Q: What does ML-r2SCAN+rVV10 give for C4H4BrN2O3Rb (space group P21/c)?
A: The B0 is 18 GPa.

Task: estimate the ML-DFT-r2SCAN result for MgZr on amorphous HfO2 (remark: a learned potential made the glass; this method failed a lab check).
Answer: EWF 3.3 eV